ML estimates.

According to ML-DFT-HSE06, a Hf3Pt2CuInSn2(11-20) slab (P3m1, trigonal) (from the bulk band edges) has a VBM depth below vacuum of 4.6 eV.
According to ML-DFT-r2SCAN, a (100)-oriented surface of calcium gallate (CaGa2O4) (P4_122, tetragonal) (from the bulk band edges) has a VBM depth below vacuum of 6.5 eV.
According to ML-DFT-HSE06, a Po3H10C3N2O2(10-1) slab (P-1, triclinic) (from the bulk band edges) has a VBM depth below vacuum of 4.9 eV.
At the ML-DFT-HSE06 level, the (110) surface of RbMnO2 (P-1) (from the bulk band edges) shows a VBM depth below vacuum of 3.1 eV.
At the ML-DFT-HSE06 level, a Rb2SiO4(001) slab (Pnma, orthorhombic) (from the bulk band edges) shows a VBM depth below vacuum of 4.9 eV.
At the ML-DFT-r2SCAN level, a Ca3Ta2O8(11-1) slab (C2/c, monoclinic) (from the bulk band edges) shows a VBM depth below vacuum of 5.6 eV.
At the ML-DFT-HSE06 level, the (0001) surface of W3Se4O2 (P-6m2) (from the bulk band edges) shows a VBM depth below vacuum of 5.6 eV.
At the ML-DFT-HSE06 level, a melilite-type Sr2ZnGe2OS6(110) slab (from the bulk band edges) shows a VBM depth below vacuum of 6.8 eV.